Approximate values: calculated results with some random noise added.

The predicted impurity segregation energy (interface minus bulk GaAs) for Cu as an interstitial at the interface of GaAs on Ge(001) (0.78×10¹⁴ per cm²) (remark: another sort of site lies lower), using approximate r²SCAN, is about -0.3 eV.
For As in place of Ge or Si at the interface of Si0.5Ge0.5 on Si(001) (1.69×10¹⁴ per cm²) (remark: the alloy is an ordered stand-in), we find the approximate HSE impurity segregation energy (interface minus bulk Si0.5Ge0.5) to be about -0.1 eV.
The approximate r²SCAN data give the dopant segregation energy (interface minus Ge bulk) for Li in an interfacial interstitial site of the Ge-on-Si0.25Ge0.75(001) heterostructure (incorporated dose: 1.59x10^14 at/cm2) (remark: the alloy is an ordered stand-in) as about 0.0 eV.
Method: approximate r²SCAN; property: dopant segregation energy (interface minus Ge bulk); structure: Cu in an interfacial interstitial site of the GaAs/Ge(110) heterostructure (incorporated dose: 1.46x10^14 at/cm2) (remark: another sort of site lies lower); value: 0.0 eV.
Checked the approximate r²SCAN dopant segregation energy (interface minus Si bulk) for Cu in an interfacial interstitial site of the Si0.75Ge0.25/Si(001) heterostructure (incorporated dose: 0.84x10^14 at/cm2) (remark: the alloy is an ordered stand-in) and got about 0.06 eV.
For In0.5Al0.5P on In0.5Ga0.5P(001) with F incorporated interstitially at the interface (incorporated dose: 0.78x10^14 at/cm2), we find the approximate r²SCAN impurity segregation energy (interface minus bulk In0.5Al0.5P) to be about -0.05 eV.
